amorphous Ta25.8Y3.9O70.3
functional: ML-r2SCAN+rVV10
remark: a learned potential made the glass
ΔEf: -3.13 eV per atom

amorphous Zn42Si26W22Ge10 oxide
functional: ML-r2SCAN+rVV10
remark: a learned potential made the glass
ΔEf: -2.19 eV per atom

molybdenum-copper glass (61 at.% Mo and 39 at.% Cu)
functional: ML-r2SCAN
remark: a learned potential made the glass
ΔEf: 0.33 eV per atom

amorphous La17.7Ti14.2Sr6.5O61.5
functional: ML-r2SCAN+rVV10
remark: a learned potential made the glass
ΔEf: -3.57 eV per atom

amorphous Co33Ti25Ta28Cu14
functional: ML-r2SCAN
remark: a learned potential made the glass
ΔEf: 0.00 eV per atom

amorphous zirconium-silicon-nitrogen-hydrogen (52 at.% Zr, 19 at.% Si, 12 at.% N and 17 at.% H, mass density 2.221 g cm⁻³)
functional: ML-r2SCAN+rVV10
remark: a learned potential made the glass
ΔEf: -0.79 eV per atom

amorphous Sn64Ga36 oxide
functional: ML-r2SCAN+rVV10
remark: a learned potential made the glass
ΔEf: -1.82 eV per atom

amorphous Ti20.2Si8.2Y5.8O65.7
functional: ML-r2SCAN+rVV10
remark: a learned potential made the glass
ΔEf: -3.32 eV per atom